Task: estimate the ML-r2SCAN result for ZrSc7TlBiAs (P-3m1).
Answer: lowest unscreened intraband plasma energy over electric-field directions 1.5 eV

Q: What does ML-r2SCAN give for Al4Zn3PdCa2 (#115)?
A: The lowest unscreened intraband plasma energy over electric-field directions is 5.3 eV.

Task: estimate the ML-r2SCAN result for Ir2DyGeSi (#107).
Answer: lowest unscreened intraband plasma energy over electric-field directions 3.7 eV

Q: What does ML-r2SCAN give for Ti3N4Au (#166)?
A: The lowest unscreened intraband plasma energy over electric-field directions is 2.4 eV.

Task: estimate the ML-r2SCAN result for NaAuBi (F-43m).
Answer: lowest unscreened intraband plasma energy over electric-field directions 5.2 eV

Q: What does ML-r2SCAN give for SrO2InGe (#129)?
A: The lowest unscreened intraband plasma energy over electric-field directions is 0.6 eV.

Q: What does ML-r2SCAN give for RuCeSi3 (#107)?
A: The lowest unscreened intraband plasma energy over electric-field directions is 2.4 eV.

Task: estimate the ML-r2SCAN result for Ba3ZrSi6Ir3Pt (#194).
Answer: lowest unscreened intraband plasma energy over electric-field directions 1.6 eV

Q: What does ML-r2SCAN give for SnAlV4 (#65)?
A: The lowest unscreened intraband plasma energy over electric-field directions is 1.8 eV.

Task: estimate the ML-r2SCAN result for Sn2Ni6Ga3Sc9 (#166).
Answer: lowest unscreened intraband plasma energy over electric-field directions 1.9 eV

Q: What does ML-r2SCAN give for Mg2PdSn (P4/mmm)?
A: The lowest unscreened intraband plasma energy over electric-field directions is 6.9 eV.

Q: What does ML-r2SCAN give for Co9Ga4Al2Mn3 (#160)?
A: The lowest unscreened intraband plasma energy over electric-field directions is 2.7 eV.

Task: estimate the ML-r2SCAN result for LaTi6MoRh6Au2 (Immm).
Answer: lowest unscreened intraband plasma energy over electric-field directions 2.2 eV

Task: estimate the ML-r2SCAN result for Al13Fe4 (#12).
Answer: lowest unscreened intraband plasma energy over electric-field directions 1.5 eV

Q: What does ML-r2SCAN give for Al2AuIr2CoTi2 (#115)?
A: The lowest unscreened intraband plasma energy over electric-field directions is 3.4 eV.

Task: estimate the ML-r2SCAN result for In4V16Hf3Y (#6).
Answer: lowest unscreened intraband plasma energy over electric-field directions 1.3 eV